Estimated by a model fitted to DFT

## Fm-3m Co(100)/Cmcm SrSn(010)
estimated r2SCAN+rVV10 results
ideal work of separation: 1.66 J m⁻²

## Pnma CaSnO3(010)/P4mm PbTiO3(100)
estimated r2SCAN+rVV10 results
ideal work of separation: 2.85 J m⁻²